Predictions of a model fitted to DFT (not first-principles results):

Formula	Symmetry	System	Method	Remark	Result
tetragonal InGaP2(100) [zincblende (110)]/fluorite CaF2(110)	-	-	ML-r2SCAN+rVV10	this method failed a lab check	work of separation 0.7 J/m²
YSi2	Cmcm	(010) surface	an ML model of the study of adsorption in HSE06 (starting from r2SCAN's structures)	-	adsorption energy of N by HSE06 -0.8 eV
triclinic PdBrCl3	P1	-	ML-HSE	-	estimated band gap 1.6 eV
orthorhombic LaMn5P3	Cmcm	-	ML-r²SCAN	-	resistivity at 300 K 133 μΩ cm
monoclinic TaMo4P2O13	C2/c	-	ML-r2SCAN+U and HSE06	-	electronic permittivity 4.4
monoclinic K2ZnPd2O6	C2/m	-	ML-r²SCAN	-	bulk modulus 87 GPa
tetragonal Ta9NbO25	I-4	-	ML-r²SCAN	-	shear modulus 74 GPa
monoclinic Rb2UO2Se2	C2/m	-	ML-HSE	-	estimated band gap 2.3 eV
amorphous 87SiO2–7.3Y2O3–5.6Al2O3 (mol%)	-	-	ML-r²SCAN	a learned potential made the glass	formation energy -3.0 eV/atom
hexagonal HfNbGaC	P63mc	-	ML-r²SCAN	-	plasma frequency 3.7 eV
Mg2Cd3TeS4	I-4m2	Na on Cd's site	an ML model of the study of a defect (r2SCAN+rVV10, against HSE06's band edges, with one trapped carrier's self-interaction removed)	further charges may be stable	defect's formation energy in mid-gap, under the growth that favours it 0.3 eV
triclinic Sr3Bi2O6(010) slab	P-1	from the bulk band edges	ML-r²SCAN	-	ionization potential 4.4 eV
rhombohedral SrSn(BO3)2(10-14) slab	R-3	from the bulk band edges	ML-HSE	-	ionization potential 7.9 eV
rhombohedral ScPuO4(10-11) slab	R-3m	-	ML-r2SCAN+U+rVV10	-	ionization potential 6.6 eV
Sr/c-BN(001) metal-semiconductor junction	-	-	ML-r2SCAN with HSE06 band edges	this method failed a lab check	electron barrier 3.1 eV
trigonal RbK5As2	P3m1	-	ML-HSE06+D3	-	estimated band gap 0.6 eV